Surrogate-model predictions

Within ML-predicted r2SCAN+rVV10, KLaS₂(0001) on a hexagonal CdS(0001)A substrate is found to have a W_sep of 0.49 J m-2.
Within ML-predicted r2SCAN+rVV10, SrSn(001) on an YNiBi(110) substrate (remark: this method failed a lab check: work of separation) is found to have a W_sep of 1.33 J m-2.
Ag₂F(101̄0) on a CuInS₂(110) substrate was studied in ML-predicted r2SCAN+rVV10 (remark: this method failed a lab check: work of separation), where its W_sep equals 1.21 J m-2.
Within ML-predicted r2SCAN+rVV10, RuSi(100) on an AgInO₂(011̄2) substrate is found to have a W_sep of 1.93 J m-2.
the LaPO₄(001)/Ag(111) interface was studied in ML-predicted r2SCAN+rVV10 (remark: this method failed a lab check: a work of adhesion's change between two substrates), where its W_sep equals 0.59 J m-2.
Within ML-predicted r2SCAN+rVV10, Pm-3m TmAu(100) on Pnma Ca2Si(001) (remark: this method failed a lab check: work of separation) is found to have a W_sep of 1.88 J m-2.
WSi₂(110) on a TiSi₂(021) (Cmcm) substrate was studied in ML-predicted r2SCAN+rVV10, where its W_sep equals 2.84 J m-2.
I4/mmm Rb2CaH4(001) on I222 Ag2BaSnS4(001) was studied in ML-predicted r2SCAN+rVV10, where its W_sep equals 0.31 J m-2.
Within ML-predicted r2SCAN+rVV10, Mo₂N(001) on a Mo(110) substrate is found to have a W_sep of 4.33 J m-2.
CaMg₂Bi₂(0001) on a hexagonal CdS(0001)B substrate was studied in ML-predicted r2SCAN+rVV10, where its W_sep equals 1.07 J m-2.
Within ML-predicted r2SCAN+rVV10, LaNi₂(110) on a CsN₃(110) substrate (remark: this method failed a lab check: work of separation) is found to have a W_sep of 0.43 J m-2.
Within ML-predicted r2SCAN+rVV10, Fm-3m Rh(100) on Pm-3m ThTe(110) is found to have a W_sep of 3.97 J m-2.
Within ML-predicted r2SCAN+rVV10, P6/mmm HfB2(0001) on F-43m ZnTe(111)B (remark: this method failed a lab check: work of separation) is found to have a W_sep of 2.42 J m-2.
NiB(010) on a LaMg₂(100) substrate was studied in ML-predicted r2SCAN+rVV10, where its W_sep equals 2.32 J m-2.
Rh(001) on SrMoO4(112) (scheelite structure) was studied in ML-predicted r2SCAN+rVV10 (remark: this method failed a lab check: a work of adhesion's change between two substrates), where its W_sep equals 1.03 J m-2.
Within ML-predicted r2SCAN+rVV10, the polar orthorhombic hafnia-type HfO₂(100)/Al(001) interface (remark: this method failed a lab check: a work of adhesion's change between two substrates) is found to have a W_sep of 1.14 J m-2.
Within ML-predicted r2SCAN+rVV10, CuZn(110) on Li2SiO3(100) (lithium metasilicate structure) (remark: this method failed a lab check: a work of adhesion's change between two substrates) is found to have a W_sep of 0.52 J m-2.
HfMo₂(110) on a WSi₂(001) substrate was studied in ML-predicted r2SCAN+rVV10, where its W_sep equals 4.65 J m-2.
Ho(0001) on a RbHoS₂(112̄0) substrate was studied in ML-predicted r2SCAN+rVV10 (remark: this method failed a lab check: work of separation), where its W_sep equals 1.35 J m-2.
Within ML-predicted r2SCAN+rVV10, PtCoO₂(011̄2) on a CaSe(100) substrate (remark: this method failed a lab check: work of separation) is found to have a W_sep of 0.9 J m-2.
Within ML-predicted r2SCAN+rVV10, NbRu(101) on a cubic ZnS(110) substrate (remark: this method failed a lab check: work of separation) is found to have a W_sep of 2.16 J m-2.
Within ML-predicted r2SCAN+rVV10, C2/m NbAs2(20-1) on P-3m1 HfS2(0001) (remark: this method failed a lab check: work of separation) is found to have a W_sep of 0.38 J m-2.
Within ML-predicted r2SCAN+rVV10, R-3c Zr3O(11-23) on P63/mmc PtSn(10-11) is found to have a W_sep of 3.56 J m-2.
Within ML-predicted r2SCAN+rVV10, TbZn(111) on an InTe(100) substrate is found to have a W_sep of 2.31 J m-2.
TiSi₂(001) (Fddd) on a TaIr₃(111) substrate was studied in ML-predicted r2SCAN+rVV10, where its W_sep equals 5.13 J m-2.
Within ML-predicted r2SCAN+rVV10, Hf₂Te(100) on a trigonal GeO₂(101̄0) substrate (remark: this method failed a lab check: work of separation) is found to have a W_sep of 2.8 J m-2.
Fe₃Al(110) on a RuP₂(101) substrate was studied in ML-predicted r2SCAN+rVV10 (remark: this method failed a lab check: work of separation), where its W_sep equals 3.47 J m-2.
Pt₃Ge₂(100) on a TiGe₂(111) substrate was studied in ML-predicted r2SCAN+rVV10, where its W_sep equals 2.98 J m-2.
Within ML-predicted r2SCAN+rVV10, Ag(110) on a V₂B₃(111) substrate is found to have a W_sep of 2.27 J m-2.
Within ML-predicted r2SCAN+rVV10, WC(101̄0) on a RuB₂(110) substrate is found to have a W_sep of 4.04 J m-2.
ScNi₂(111) on a CsF(110) substrate was studied in ML-predicted r2SCAN+rVV10 (remark: this method failed a lab check: work of separation), where its W_sep equals 1 J m-2.
Within ML-predicted r2SCAN+rVV10, Sb(011̄5) on a Cu₆Sn₅(001) substrate is found to have a W_sep of 1.01 J m-2.